Estimated by a model fitted to DFT

## InP, S_i migration, charge state +1
surrogate r2SCAN results
migration barrier: 1.08 eV

## Si (Fd-3m), Pd migration by the interstitial mechanism, diamond-cubic, charge +2
estimated r2SCAN results
migration barrier: 0.6 eV

## CdTe, Sc_i migration, charge state +1
surrogate HSE06 results
migration barrier: 0.94 eV

## GaSb, N_i migration, charge state -2
estimated r2SCAN results
migration barrier: 1.14 eV